compound  theory  remark  result
InAs1−xPx (x = 0.875)/ZnS1−xTex (x = 0.5625), (001) orientation, at the in-plane lattice constant of InP  ML-HSE06 + SOC  this method failed a lab check  conduction band offset E_c(ZnS0.4375Te0.5625) − E_c(InAs0.125P0.875) 0.73 eV
In0.625Ga0.375As/In0.3125Al0.6875As on InP(001)  ML-HSE06 + SOC  this method failed a lab check  conduction band offset E_c(In0.3125Al0.6875As) − E_c(In0.625Ga0.375As) 0.87 eV
GaAs/InxAl1−xAs (x = 0.0625), (001) orientation, at the in-plane lattice constant of GaSb  ML-HSE06 + SOC  this method failed a lab check  conduction band offset E_c(In0.0625Al0.9375As) − E_c(GaAs) 0.61 eV
ZnxMg1−xTe (x = 0.4375)/MgS1−xTex (x = 0.875), (001) orientation, at the in-plane lattice constant of CdTe  ML-HSE06 + SOC  this method failed a lab check  conduction band offset E_c(MgS0.125Te0.875) − E_c(Zn0.4375Mg0.5625Te) 0.12 eV
MgS0.9375Se0.0625/In0.75Ga0.25P on GaAs(001)  ML-HSE06 + SOC  this method failed a lab check  conduction band offset E_c(In0.75Ga0.25P) − E_c(MgS0.9375Se0.0625) -0.67 eV
InP/AlAs1−xPx (x = 0.0625), (001) orientation, at the in-plane lattice constant of GaAs  ML-HSE06 + SOC  this method failed a lab check  conduction band offset E_c(AlAs0.9375P0.0625) − E_c(InP) 0.29 eV
Cd0.375Mg0.625S/Hg0.375Zn0.625S0.6875Se0.25Te0.0625 on Ge(110)  ML-HSE06 + SOC  this method failed a lab check  conduction band offset E_c(Hg0.375Zn0.625S0.6875Se0.25Te0.0625) − E_c(Cd0.375Mg0.625S) -0.84 eV
InSb/ZnxMg1−xTe (x = 0.25), (110) orientation, at the in-plane lattice constant of InAs0.8125Sb0.1875  ML-HSE06 + SOC  this method failed a lab check  conduction band offset E_c(Zn0.25Mg0.75Te) − E_c(InSb) 0.96 eV